Estimates from a network trained on simulations for real and hypothetical materials (not first-principles results):

| compound | space group | case | theory | result |
|---|---|---|---|---|
| tetragonal Y2Ni4Ge3Bi | #115 | - | ML-DFT-r2SCAN | formation energy -0.57 eV per atom |
| Cu2HfO5 | Imm2 | - | ML-DFT-r2SCAN | static dielectric constant 16.4 |
| Tm2MoO6 | I-42m | - | ML-DFT-r2SCAN | static dielectric constant 12.8 |
| orthorhombic Hf3PdSn | #51 | - | ML-DFT-r2SCAN | shear modulus 50 GPa |
| hexagonal Hf2CPo | #194 | - | ML-DFT-r2SCAN | predicted band gap 0.00 eV |
| HgZn6BeS8 | P-42m | - | ML-r2SCAN+rVV10 | shear modulus 33.5 GPa |
| orthorhombic Mg4In3Sn | #51 | - | ML-DFT-r2SCAN | shear modulus 15.7 GPa |
| tetragonal NiTiTaO6 (110) | #102 | from the bulk band edges | ML-r2SCAN+U | ionization energy 7.08 eV |